Learned estimates of DFT results for known or invented materials (not simulated directly):

Calculations on K3P(0001) (P63/mmc)/K2PtCl4(001) (P4/mmm) with ML-r²SCAN+rVV10 (remark: this method failed a lab check) yield a work of separation W_sep of 0.70 J/m². With ML-r²SCAN+rVV10, we obtain for Pm-3m TmAu(100) on P42/nmc ZrO2(001) (remark: this method failed a lab check) a work of separation W_sep of 2.74 J/m². With ML-r²SCAN+rVV10, we obtain for Cmcm NaAlF4(010) on Fm-3m YP(100) (remark: this method failed a lab check) a work of separation W_sep of 0.36 J/m². With ML-r²SCAN+rVV10, we obtain for Ba2ZnO3(001) (C2/c)/CoF2(110) (P42/mnm) (remark: this method failed a lab check) a work of separation W_sep of 1.23 J/m².